| crystal | method | remark | threshold shift [V] |
|---|---|---|---|
| a-SiO2/(Sc,La)Ox/a-HfO2 (Sc:La = 75:25 in the interlayer) | ML-r²SCAN | a learned potential made the glass; this method failed a lab check; the HfO2 is largely crystalline | -0.282 |
| a-SiO2/(Ta,Tl)Ox/a-HfO2 (Ta:Tl = 75:25 in the interlayer) | ML-r²SCAN | a learned potential made the glass; this method failed a lab check; the HfO2 is largely crystalline | -0.452 |
| a-SiO2/(Lu,Sc)Ox/a-HfO2 (Lu:Sc = 50:50 in the interlayer) | ML-r²SCAN | a learned potential made the glass; this method failed a lab check; the HfO2 is largely crystalline | -0.188 |
| amorphous SiO2/HfO2 with an oxide layer of 75% Y and 25% Ti | ML-r²SCAN | a learned potential made the glass; this method failed a lab check; the HfO2 is largely crystalline | -0.276 |
| a-SiO2/(Ga,La)Ox/a-HfO2 (Ga:La = 50:50 in the interlayer) | ML-r²SCAN | a learned potential made the glass; this method failed a lab check; the HfO2 is largely crystalline | -0.357 |
| a-SiO2/(Sn,Ba)Ox/a-HfO2 (Sn:Ba = 75:25 in the interlayer) | ML-r²SCAN | a learned potential made the glass; this method failed a lab check; the HfO2 is largely crystalline | -0.442 |
| a-SiO2/(Ho,Mg)Ox/a-HfO2 (Ho:Mg = 75:25 in the interlayer) | ML-r²SCAN | a learned potential made the glass; this method failed a lab check; the HfO2 is largely crystalline | -0.348 |
| a-SiO2/(B,W)Ox/a-HfO2 (B:W = 75:25 in the interlayer) | ML-r²SCAN | a learned potential made the glass; this method failed a lab check; the HfO2 is largely crystalline | -0.197 |